# Machine-learning estimates for known or invented materials (not simulated directly)

With ML-r2SCAN, we obtain for the (20-1) surface of TlCr2S4 (P2/m) a surface formation energy of 0.30 J/m².